Learned estimates of DFT results for possibly hypothetical materials (not calculations).

triclinic Hf8 N22 Ti3 Zr17 (#1) | ML-r²SCAN | ΔE_f -1.77 eV atom⁻¹
Ca6Zr5Ru2O13 (C2/m) | ML-r²SCAN | ΔE_f -2.94 eV atom⁻¹
cubic Cu9 Si2 Yb1 (#221) | ML-r²SCAN | ΔE_f -0.15 eV atom⁻¹
orthorhombic As1 Na2 Te2 (#19) | ML-r²SCAN+rVV10 | ΔE_f -0.65 eV atom⁻¹
monoclinic Ag2 Ge1 Mo2 S3 (#6) | ML-r²SCAN+rVV10 | ΔE_f -0.45 eV atom⁻¹
LuWO5 (C2/c) | ML-HSE | ΔE_f -2.48 eV atom⁻¹
tetragonal Al2 F8 Sr1 (#123) | ML-r²SCAN | ΔE_f -3.87 eV atom⁻¹
rhombohedral Ag1 Al1 Cd1 Hg1 Te4 (#148) | ML-r²SCAN+rVV10 | ΔE_f -0.33 eV atom⁻¹
tetragonal Ag1 Mg3 Zn2 (#123) | ML-r²SCAN | ΔE_f -0.12 eV atom⁻¹
monoclinic Ag4 Ba7 Bi1 Ir4 O24 (#8) | ML-r²SCAN+U | ΔE_f -1.61 eV atom⁻¹
tetragonal As1 Be3 Ga2 Zn6 (#123) | ML-r²SCAN | ΔE_f 0.13 eV atom⁻¹
orthorhombic Bi1 Ga1 Mg1 O5 Sr1 (#19) | ML-HSE | ΔE_f -2.13 eV atom⁻¹
hexagonal O9 Sr4 Ta2 (#176) | ML-r²SCAN+rVV10 | ΔE_f -3.33 eV atom⁻¹
tetragonal Ga3 Zr1 (#139) | ML-r²SCAN | ΔE_f -0.50 eV atom⁻¹
ZrCo4Ga (Ibca) | ML-r²SCAN | ΔE_f -0.20 eV atom⁻¹
monoclinic Al1 La3 Pt1 (#12) | ML-r²SCAN | ΔE_f -0.66 eV atom⁻¹
orthorhombic Co1 S9 Ta8 (#47) | ML-r²SCAN | ΔE_f -0.98 eV atom⁻¹
orthorhombic Hf1 La1 N2 (#59) | ML-r²SCAN | ΔE_f -1.73 eV atom⁻¹
orthorhombic Hg1 P4 Sr1 Te1 Zn1 (#17) | ML-r²SCAN+rVV10 | ΔE_f -0.45 eV atom⁻¹
monoclinic Al1 K2 O8 Os2 Y1 (#4) | ML-r²SCAN | ΔE_f -2.16 eV atom⁻¹
trigonal C24 Hf9 Sc3 Ti7 W6 (#156) | ML-r²SCAN | ΔE_f -0.81 eV atom⁻¹
tetragonal Hf2 O5 Sn1 (#129) | ML-r²SCAN | ΔE_f -3.06 eV atom⁻¹
monoclinic P1 Sb1 Sn1 Zn1 (#9) | ML-r²SCAN | ΔE_f -0.15 eV atom⁻¹
hexagonal Al1 C3 Mn4 (#194) | ML-r²SCAN | ΔE_f -0.07 eV atom⁻¹